Estimates, from a fitted model

Columns: ML-estimated ionisation potential [electronvolts]; ML-estimated optical dielectric constant
ZrTe1.58O0.42 is 5.32 11.3
H8AuC2S2ClO4 is 7.34 3.18
Te2Cl is 5.46 12.0
AlSe is 5.89 6.3
SrTi0.95Nb0.05O3 is 6.94 5.3
Ca2SiTe2S2 is 5.65 6.0
KBr0.03I0.97 (#225) is 6.80 2.65
CsK2As (Fm-3m) is 1.93 6.5
CaPbO3 is 7.07 5.1
SnH2 is 6.11 5.7
BaBe2P2 is 3.88 8.8
Zr4Tl3In2H23 is 5.61 6.1
Pb0.01Sn0.99Cl2 is 6.78 4.87
Na4Cs2MoAs4 is 2.44 6.7
RbNa2P is 2.23 6.2
Al4Cu2Sb3Cl25 is 7.37 3.03